Neural-network predictions for known or invented materials:

ML-r2SCAN+U gives RaPr₂NiO₅ (space group Immm) an elastic constant C13 of 90 GPa.

ML-r²SCAN gives RhPd₆Sb (space group P4/mmm) an elastic constant C13 of 154 GPa.

ML-r2SCAN+rVV10 gives In₂SbN (space group P4̄m2) an elastic constant C13 of 54 GPa.

ML-r²SCAN gives Sc4PdGa (space group Cm) an elastic constant C13 of 51 GPa.

ML-r²SCAN gives Yb₂₄Cr₂₂Ni₁₁ (space group C222) an elastic constant C13 of 31 GPa.

ML-r²SCAN predicts that Ru₂Co₃Si (space group P6₃/mmc) has an elastic constant C13 of 158 GPa.

ML-r²SCAN predicts that EuPZn₄ (space group P6̄m2) has an elastic constant C13 of 42 GPa.

ML-r2SCAN+rVV10 gives Ba₂RbInN (space group P2₁/m) an elastic constant C13 of 10 GPa.

ML-r²SCAN predicts that Ca₂NiIrAs₄ (space group Amm2) has an elastic constant C13 of 69 GPa.

ML-r²SCAN predicts that ZrTiAs (space group I4/mmm) has an elastic constant C13 of 81 GPa.

ML-r²SCAN gives ErPt₃Si₂ (space group Imma) an elastic constant C13 of 145 GPa.

ML-r²SCAN gives CaNb6Ge6 (space group P6/mmm) an elastic constant C13 of 74 GPa.

ML-r²SCAN predicts that CaZnIn₃ (space group I4mm) has an elastic constant C13 of 31 GPa.

ML-r²SCAN gives Tb₂Li₃B₆ (space group Cmmm) an elastic constant C13 of 25 GPa.

ML-r2SCAN+rVV10 predicts that PtAuSb4 (space group C2/m) has an elastic constant C13 of 65 GPa.

ML-r²SCAN predicts that Hf2MnZn3 (space group P63/mmc) has an elastic constant C13 of 67 GPa.